These calculated values have been blurred a little, so none is exact.

This section concerns a Va(Ge)-Si(Ge) pair in rutile germania (P42/mnm) (remark: Si_Ge–v_Ge can rearrange into a lower defect; v_Ge can rearrange into a lower defect), whose E_bind ((Si(Ge)–Va(Ge))⁻² formed from Si(Ge)⁰ + Va(Ge)⁻², energy released on pairing) in approximate hybrid DFT (HSE06) is about 0.23 eV.
[approximate hybrid DFT (HSE06)] The ΔE (main interface site → interstitial site in Ge interior) for Br in an interfacial interstitial site of the GaAs/Ge(001) heterostructure (areal density 1.55 × 10¹⁴ cm⁻²) (remark: another sort of site lies lower) is 0.0 eV.
The 3D migration energy E_m (upper bound) that approximate DFT (r2SCAN) assigns to Pt migration by the interstitial mechanism in SnO2 (P42/mnm, rutile, charge +2) is 1.30 eV.
The approximate DFT (r2SCAN) E_bind ((Al(Si)–La(Hf))⁰ formed from Al(Si)⁰ + La(Hf)⁰, energy released on pairing) for a La(Hf)-Al(Si) pair in tetragonal hafnium orthosilicate (I41/amd) (remark: Al_Si–La_Hf can rearrange into a lower defect) is about -0.17 eV.
The approximate r2SCAN+rVV10 with HSE06 band edges result for the n-type SBH of a PdCu3(100) contact on Hf2N2S(01-11) (remark: this method failed a lab check: a barrier's change between two metals on one substrate) is about 1.20 eV.
[approximate r2SCAN+rVV10 with HSE06 band edges] The conduction band discontinuity ΔE_c (positive if higher in LaRhO3) for LaRhO3(100)/trigonal Si3N4(10-10) is -4.19 eV.
In the approximate DFT (r2SCAN) description of a N(i)-Si(Hf) pair in monoclinic hafnia (P21/c), the (+1/−1) thermodynamic transition level above the valence band edge is about 2.02 eV.
For the conduction band discontinuity ΔE_c (positive if higher in InAs) for the interface of InAs grown on (001) GaSb, the approximate hybrid DFT (HSE06) value is -0.75 eV.
For reference, the approximate hybrid DFT (HSE06) ΔE_seg (bulk Ge → interface) for magnesium occupying the germanium site at the interface of GaAs grown on (110)-oriented germanium (areal density 1.46 × 10¹⁴ cm⁻²) is about -0.4 eV.
The conduction band discontinuity ΔE_c (positive if higher in MgF2) obtained with approximate r2SCAN+rVV10 with HSE06 band edges for MgF2(100)/TeO2(101) is about 1.7 eV.
The approximate r2SCAN+rVV10 with HSE06 band edges number for the valence band discontinuity ΔE_v (positive if higher in MoSe2) of MoTeS/MoSe2 bilayer (remark: this method failed a lab check: barrier for holes) is 0.40 eV.
[approximate r2SCAN+rVV10 with HSE06 band edges] The conduction band discontinuity ΔE_c (positive if higher in ZrO2) for cubic ZrO2(110)/AlInP2(100) [zincblende (110)] is -0.27 eV.
Within approximate r2SCAN with HSE06 band edges, the n-type SBH for Si(111) covered by Y5Si3, with Al segregated at the interface (remark: this method failed its lab check) comes to about -0.32 eV.
The entry for a Σ5(210) GB in Cu with S substituted at the compressed site (2× supercell) records the approximate HSE06 (VASP, on a learned potential's structure, coarse mesh) E_seg per defect as -0.99 eV.
In the case of Sn in place of Ge at the interface of GaAs on Ge(110) (1.46×10¹⁴ per cm²), the ΔE_seg (bulk Ge → interface) from approximate DFT (r2SCAN) is -0.1 eV.
At the approximate r2SCAN+rVV10 level, the unrelaxed interfacial cleavage energy for a TiC(100) contact to ML antimonene is about 0.79 J/m².
